Neural-network predictions for possibly hypothetical materials (not calculations).

TaNb6Co5 (space group No. 65) / ML-r2SCAN / unscreened intraband plasma energy: 3.3 eV
Ba2Ag4Pd3In (space group No. 194) / ML-r2SCAN / unscreened intraband plasma energy: 3.7 eV
CaMg10Ga4Ni2Pt6 (space group No. 38) / ML-r2SCAN / unscreened intraband plasma energy: 4.4 eV
Ga5Au5S4O4 (space group P4mm) / ML-r2SCAN / unscreened intraband plasma energy: 2.9 eV
YTiAg (space group No. 129) / ML-r2SCAN / unscreened intraband plasma energy: 2.9 eV
CuAl6Zn8 (space group No. 148) / ML-r2SCAN / unscreened intraband plasma energy: 6.5 eV
Ti6NbRh5 (space group No. 71) / ML-r2SCAN / unscreened intraband plasma energy: 3.7 eV
SnCo2 (space group Fd-3m) / ML-r2SCAN / unscreened intraband plasma energy: 3.9 eV